Estimated by a model fitted to DFT

{"compound": "wurtzite GaN", "space_group": "P63mc", "system": "K on the Ga site paired with a Cu_i interstitial", "method": "surrogate HSE06", "binding energy of the complex formed via K_Ga(-2) + Cu_i(+1) → K_Ga–Cu_i(-1) [eV]": 1.51}
{"compound": "4H-SiC", "space_group": "P63mc", "system": "one N atom in an interstitial position paired with Co substituting for Si at nearest-neighbour distance", "method": "ML-estimated HSE06", "remark": "shallow levels aren't counted", "ε(0/-1) − E_V [eV]": 1.64}
{"compound": "α-Al2O3", "space_group": "R-3c", "system": "Zr at an Al site beside a Cu_Al substitution", "method": "ML-HSE06", "remark": "shallow levels aren't counted", "thermodynamic -1/-2 level above the valence band [eV]": 7.12}
{"compound": "bixbyite Y2O3", "system": "Hf(i)^+4", "method": "ML-predicted r2SCAN", "migration barrier [eV]": 2.11}
{"compound": "orthorhombic Si2N2O", "system": "vacancy of O next to interstitial Mn", "method": "ML-predicted HSE06", "binding energy (positive if they attract) (between neutral defects) [eV]": 1.61}
{"compound": "β-Si3N4", "space_group": "P63/m", "system": "gallium substituting for silicon next to a vacant nitrogen site", "method": "ML-estimated HSE06", "remark": "shallow levels aren't counted", "0/-1 level, VBM-referenced [eV]": 3.62}
{"compound": "zinc-blende GaSb", "system": "complex of In in place of one Ga atom and Zr in place of one Ga atom", "method": "ML-estimated HSE06", "E_B (neutral) [eV]": 0.01}
{"compound": "fluorite CaF2", "system": "interstitial I atoms in the +3 charge state", "method": "ML-r2SCAN", "migration barrier [eV]": 2.09}
{"compound": "HfO2", "space_group": "Pca21", "system": "Cu on Hf's site next to Y on Hf's site", "method": "ML-predicted HSE06", "remark": "shallow levels aren't counted", "0/-1 ionization level above the VBM [eV]": 0.97}
{"compound": "MgO", "space_group": "Fm-3m", "system": "mobile interstitial Mn [+1], rock-salt", "method": "estimated r2SCAN", "energy barrier for diffusion (excluding formation) [eV]": 0.48}
{"compound": "silicon", "system": "one Au atom in place of a host Si atom and Pd at a site normally held by Si side by side", "method": "ML-estimated HSE06", "binding energy of the -1 complex [eV]": 1.59}
{"compound": "crystalline InGaZnO4, with Ga and Zn ordered in rows", "system": "first-neighbour pair formed by P substituting for O and W on the In sublattice", "method": "ML-predicted HSE06", "remark": "shallow levels aren't counted", "transition level below conduction band (+4/+2) [eV]": 1.96}
{"compound": "rutile SnO2", "system": "Si-on-O substitution with a single Te atom replacing O as its nearest neighbour", "method": "surrogate HSE06", "charge-conserving binding energy for Si_O(+4) + Te_O(0) → Si_O–Te_O(+4) [eV]": 1.25}
{"compound": "Hf0.5Zr0.5O2 in hafnia's polar orthorhombic form, with Hf and Zr in alternate (001) planes", "system": "Te_O-Ti_Zr pair", "method": "ML-predicted HSE06", "binding energy at E_F = mid-gap [eV]": 0.9}
{"compound": "monoclinic ZrO2", "system": "Ag replacing a Zr atom paired with Ca at a Zr site", "method": "estimated HSE06", "energy released by the reaction Ag_Zr(-2) + Ca_Zr(-2) → Ag_Zr–Ca_Zr(-4) [eV]": -0.33}
{"compound": "wurtzite ZnO", "space_group": "P63mc", "system": "Ba on Zn's site next to N on O's site", "method": "ML-estimated HSE06", "binding energy (positive if they attract) (Fermi level at mid-gap) [eV]": 0.15}
{"compound": "NiSi", "system": "Co_Si–V_Si pair, orthorhombic", "method": "surrogate r2SCAN", "migration barrier [eV]": 1.74}
{"compound": "HfSiO4", "space_group": "I41/amd", "system": "La replacing a Hf atom beside Cl substituting for O", "method": "ML-estimated HSE06", "remark": "shallow levels aren't counted", "+1/0 thermodynamic level (from VBM) [eV]": 0.5}
{"compound": "zinc-blende CdTe", "system": "B_Cd + V_Cd complex in the -1 charge state", "method": "ML-r2SCAN", "migration barrier [eV]": 1.83}
{"compound": "Y3Al5O12", "space_group": "Ia-3d", "system": "+4 state of the interstitial Zr atom, garnet", "method": "ML-r2SCAN", "migration barrier [eV]": 1.73}
{"compound": "wurtzite AlN", "space_group": "P63mc", "system": "1NN complex of Mn on the Al sublattice with one K atom in an interstitial position", "method": "ML-predicted HSE06", "remark": "shallow levels aren't counted", "transition level above valence band (+1/0) [eV]": 1.77}
{"compound": "beta-Ga2O3", "system": "interstitial Cu beside Li substituting for Ga", "method": "estimated HSE06", "binding energy (positive if they attract) (Li_Ga(-2) + Cu_i(+2) → Li_Ga–Cu_i(0)) [eV]": 2.83}
{"compound": "ZrSiO4", "space_group": "I41/amd", "system": "In_Zr-F_i pair", "method": "estimated HSE06", "remark": "shallow levels aren't counted", "+1/0 level relative to the VBM [eV]": 0.16}
{"compound": "zinc-blende InP", "system": "complex of Ga on the P site and Ga substituting for P", "method": "ML-estimated HSE06", "fixed-charge binding energy (q = -1) [eV]": 0.67}
{"compound": "quartz (SiO2)", "space_group": "P3221", "system": "nearest-neighbour configuration of substitutional Zr on the Si site and substitutional Nb on the Si site", "method": "ML-predicted HSE06", "neutral-state association energy [eV]": 0.25}
{"compound": "BN", "space_group": "F-43m", "system": "complex of Se substituting for N and an extra, interstitial Na atom", "method": "ML-predicted HSE06", "binding energy (positive if they attract) (Fermi level at the valence band's top) [eV]": -0.8}